# Surrogate-model predictions for possibly hypothetical materials (not simulated directly)

| Compound | Space group | System | Method | Result |
|---|---|---|---|---|
| CaHfSb2 | R-3m | (10-14) surface plane | an ML model of the study of adsorption in HSE06+D4 (starting from r2SCAN's structures) | S* adsorption energy ΔE_ads (hybrid DFT, HSE06+D4) -0.93 eV |
| Pt2GeNbSe2 | P21 | (001) surface | an ML model of the study of adsorption in HSE06+D4 (starting from r2SCAN's structures) | H* adsorption energy ΔE_ads (hybrid DFT, HSE06+D4) -0.36 eV |
| Fe11Ni2Pb23 | R3m | (11-20) surface plane | ML-RPBE | E_ads of OH (RPBE) -0.17 eV |
| Mg2AgAl3 | R-3m | (10-14) surface plane | an ML model of the study of adsorption in HSE06 (starting from r2SCAN's structures) | HSE06 adsorption energy of OH -1.43 eV |
| SrTi3Au5 | Cmcm | (010) surface | an ML model of the study of adsorption in HSE06 (starting from r2SCAN+rVV10's structures) | HSE06 adsorption energy of CO -1.30 eV |
| IrO2 | Pa-3 | (111) surface | ML-r2SCAN meta-GGA | DFT-r2SCAN adsorption energy of atomic fluorine 0.14 eV |
| FeCo2Pd3 | P4/mmm | (001) surface plane | an ML model of the study of adsorption in HSE06 (starting from r2SCAN+rVV10's structures) | HSE06 adsorption energy of CO -1.26 eV |
| RaSc2Te4 | Cmcm | (130) surface plane | an ML model of the study of adsorption in HSE06+D4 (starting from r2SCAN's structures) | CO adsorption energy (HSE06+D4) -0.72 eV |
| Ca2Pd5S12 | R-3m | (10-11) surface | ML-RPBE | E_ads of CO (RPBE) -0.70 eV |
| Sc3GeBN3 | Pm-3m | (100) surface plane | ML-RPBE | E_ads of CO (RPBE) -1.27 eV |
| TiTaTc2 | Fm-3m | (110) surface plane | an ML model of the study of adsorption in HSE06 (starting from r2SCAN's structures) | HSE06 adsorption energy of OH -1.69 eV |
| Zr2TiPd9 | P4/mmm | (101) surface plane | ML-r2SCAN meta-GGA | E_ads of OH (r2SCAN) -1.72 eV |